Rough figures, taken from calculations and perturbed at random

Q: What does approximate HSE06 give for Mg at a Hf site next to Ti on the Hf site in polar orthorhombic HfO2 (remark: the host may rearrange around Mg_Hf–Ti_Hf(0))?
A: The E(0/-2) − E_VBM is 1.89 eV.

Task: estimate the approximate HSE06 result for the Ge_Al-Ti_Al pair in alpha-Al2O3 (R-3c) (remark: some electrons of Ge_Al–Ti_Al(-3) may be the host's own).
Answer: E(-3/-4) − E_VBM 7.7 eV

Q: What does approximate HSE06 give for Mg replacing a Hf atom beside Al replacing a Hf atom in Hf0.5Zr0.5O2 in hafnia's polar orthorhombic form, with Hf and Zr in alternate (001) planes (remark: the host may rearrange around Al_Hf–Mg_Hf(0); the host may rearrange around Al_Hf–Mg_Hf(-1))?
A: The 0/-1 ionization level above the VBM is 1.06 eV.